Surrogate-model predictions

According to estimated HSE06, a nearest-neighbor pair of N at an O site and As replacing a Sn atom in rutile SnO2 has a binding energy (positive if they attract) (As_Sn(+1) + N_O(0) → As_Sn–N_O(+1)) of 0.32 eV. At the ML-estimated HSE06 level, Ca on Ga's site next to interstitial Li in zinc-blende GaAs shows a binding energy (Fermi level at the conduction band's bottom) of 0.43 eV. At the ML-estimated HSE06 level, substitutional Se on the O sublattice paired with a N_i interstitial in monoclinic HfO2 [P21/c] shows a binding energy (positive if they attract) (Se_O(+4) + N_i(+2) → Se_O–N_i(+6)) of -1.11 eV. According to ML-estimated HSE06, the In_Y-N_O complex in cubic Y2O3 has a complex binding energy for total charge 0 of 0.41 eV. At the ML-HSE06 level, one K atom in place of a host Mo atom directly beside the Ba-on-Mo substitution in bulk 2H-MoS2 shows a binding energy of the complex formed via Ba_Mo(0) + K_Mo(-1) → Ba_Mo–K_Mo(-1) of 2.25 eV. According to ML-estimated HSE06, Be on W's site next to Ti on W's site in bulk 2H-WS2 has a binding energy (positive if they attract) (Fermi level at the valence band's top) of 0.54 eV. At the ML-HSE06 level, the Si_Ga-V_Ga pair in wurtzite GaN shows a binding energy at E_F = mid-gap of 1 eV. At the surrogate HSE06 level, Mn in place of one Hf atom next to a C_i interstitial in HfZrO4 [Pc] (an ordered alloy) shows an energy gain upon Mn_Hf(-1) + C_i(+4) → Mn_Hf–C_i(+3) of 1.99 eV. At the estimated HSE06 level, the S_O-W_Ti pair in anatase TiO2 shows a binding energy (attraction positive) for S_O(+2) + W_Ti(+2) → S_O–W_Ti(+4) of -0.22 eV. According to estimated HSE06, O on C's site next to interstitial Cl in 4H-SiC has a binding energy (positive if they attract) (O_C(0) + Cl_i(+1) → O_C–Cl_i(+1)) of 3 eV. According to surrogate HSE06, the first-neighbour pair formed by the S-on-N substitution and the In_Si substitutional defect in β-Si3N4 [P63/m] has a binding energy of the neutral pair of 5.08 eV. At the estimated HSE06 level, the first-neighbour pair formed by the Se_Ge substitutional defect and a single Be interstitial in diamond-cubic Ge shows a binding energy (positive if they attract) (between neutral defects) of 0.75 eV. At the ML-estimated HSE06 level, Be replacing a B atom paired with a Cr interstitial in bulk hexagonal BN shows a reaction energy gain for Be_B(-1) + Cr_i(0) → Be_B–Cr_i(-1) of 0.92 eV. According to estimated HSE06, a nearest-neighbor pair of a N atom at an interstitial site and substitutional La on the Al sublattice in wurtzite AlN has a binding energy (positive if they attract) (La_Al(0) + N_i(0) → La_Al–N_i(0)) of 0.46 eV. According to ML-predicted HSE06, a missing P atom paired with a Co atom at an interstitial site in zinc-blende InP [F-43m] has a binding energy with the Fermi level at the conduction band's bottom of 1.15 eV. At the ML-estimated HSE06 level, a defect pair of interstitial vanadium and interstitial Cr in A-type lanthanum(III) oxide shows an E_b ((Cr_i-vanadium_i)^{2-} from Cr_i^{-} + vanadium_i^{-}, positive = bound) of 0.8 eV. At the estimated HSE06 level, Ag replacing an Al atom next to substitutional W on the Al sublattice in θ-Al2O3 shows a binding energy for all-neutral constituents of 5.72 eV. According to surrogate HSE06, one O atom in an interstitial position and the Sn-on-C substitution on neighbouring sites in C [Fd-3m] has a binding energy (positive if they attract) (between neutral defects) of 0.55 eV. At the ML-predicted HSE06 level, the Sc_Mg substitutional defect as a nearest neighbour of a single Mn interstitial in rock-salt MgO shows a binding energy (attraction positive) for Sc_Mg(+1) + Mn_i(-1) → Sc_Mg–Mn_i(0) of 1.03 eV. According to ML-estimated HSE06, the C_i-Li_i pair in silicon has a binding energy (positive if they attract) (C_i(-1) + Li_i(+1) → C_i–Li_i(0)) of 1.21 eV. According to ML-predicted HSE06, As occupying one O site as a nearest neighbour of a single Ag atom replacing Zn in wurtzite ZnO has a pair binding energy (Ag_Zn(-1) + As_O(-1) → Ag_Zn–As_O(-2)) of -0.37 eV. According to ML-estimated HSE06, O on Te's site next to interstitial N in zinc-blende ZnTe has a binding energy (positive if they attract) (O_Te(0) + N_i(+1) → O_Te–N_i(+1)) of 0.75 eV. At the surrogate HSE06 level, a complex of Sn on the Cu site and Zn at a Cu site in cuprite Cu2O shows a binding energy evaluated at the valence band's top of -0.29 eV. At the surrogate HSE06 level, a complex of one K atom in an interstitial position and the Li interstitial at nearest-neighbour separation in monoclinic Ga2O3 shows a binding energy of the complex formed via K_i(+1) + Li_i(+1) → K_i–Li_i(+2) of -0.19 eV.